Estimates for ideal, clean interfaces

According to ML-r²SCAN+rVV10, Ti3AlN(110) (Pm-3m) grown on V(110) (Im-3m) has a work per unit area to separate the interface into two free surfaces of 4.36 J m⁻².

At the ML-r²SCAN+rVV10 level, Mo5Si3(110) (I4/mcm) grown on Cu2ZnSiTe4(110) (I-42m) (remark: this method failed a lab check: work of separation) shows a work per unit area to separate the interface into two free surfaces of 2.14 J m⁻².

According to ML-r²SCAN+rVV10, Si2N2O(100) (Cmc21) grown on Li2CN2(101) (I4/mmm) has a work per unit area to separate the interface into two free surfaces of 2.34 J m⁻².

At the ML-r²SCAN+rVV10 level, Ag3Sn(001) (Pmmn) grown on NbB(001) (Cmcm) shows a work per unit area to separate the interface into two free surfaces of 2.52 J m⁻².